crystal  symmetry  functional  max. thickness-mode k² [%]
Cd4NiSe4S  Imm2  ML-r2SCAN and PBEsol+U  0.76
Mg3Mn2O7  Cmc2_1  ML-r2SCAN+U and PBEsol+U  0.76